Estimates from a network trained on simulations for real and hypothetical materials (not first-principles results)

[ML-r2SCAN+rVV10] C6H4INO3 (space group P2_1/c, monoclinic): hole mass = 4.9 m0